# Predictions of a model fitted to DFT for materials that may not exist (not calculations)

Q: What does ML-DFT-HSE06 give for La substituting for Hg in monoclinic Cu2HgGeSeS3 [No. 8] (remark: further charges may be stable)?
A: The transition level above valence band (+1/0) is 0.92 eV.

Q: What does ML-DFT-HSE06 give for N vacancy in InAl3N4 [Cm] (remark: further charges may be stable)?
A: The transition level above valence band (+1/0) is 3.33 eV.

Task: estimate the ML-r2SCAN with HSE06 band edges result for an Al interstitial in tetragonal silver aluminium selenide [No. 122] (remark: further charges may be stable).
Answer: transition level above valence band (+1/0) 2.15 eV

Task: estimate the ML-r2SCAN with HSE06 band edges result for the H interstitial in monoclinic tungsten(VI) oxide [No. 14] (remark: further charges may be stable).
Answer: transition level above valence band (+1/0) 3.00 eV

Q: What does ML-r2SCAN+rVV10 with HSE06 band edges give for a Ca interstitial in orthorhombic Ca3MgTe4 [No. 65] (remark: further charges may be stable)?
A: The transition level above valence band (+1/0) is 2.26 eV.

Task: estimate the ML-r2SCAN with HSE06 band edges result for the Cu interstitial in tetragonal hafnia [No. 136] (remark: further charges may be stable).
Answer: transition level above valence band (+1/0) 4.73 eV

Task: estimate the ML-r2SCAN with HSE06 band edges result for Gd substituting for Na in cubic Cs2NaScF6 [No. 225] (remark: further charges may be stable; 4f levels left out).
Answer: transition level above valence band (+1/0) 7.77 eV

Task: estimate the ML-r2SCAN with HSE06 band edges result for Mn on Al's site in RbAlSiO4 [Pna21] (remark: further charges may be stable).
Answer: transition level above valence band (+1/0) 1.85 eV

Q: What does ML-r2SCAN+rVV10 with HSE06 band edges give for O on Se's site in RbBSe3 [P21/c] (remark: further charges may be stable)?
A: The transition level above valence band (+1/0) is 0.16 eV.

Q: What does ML-DFT-HSE06 give for Li substituting for Ca in cotunnite-type calcium fluoride (remark: further charges may be stable)?
A: The transition level above valence band (+1/0) is 0.53 eV.

Task: estimate the ML-DFT-HSE06 result for Sn substituting for B in monoclinic MgB2S4 [No. 14] (remark: further charges may be stable).
Answer: transition level above valence band (+1/0) 2.16 eV

Task: estimate the ML-DFT-HSE06 result for Y substituting for Bi in monoclinic LaAg2BiS4 [No. 10] (remark: further charges may be stable).
Answer: transition level above valence band (+1/0) 0.01 eV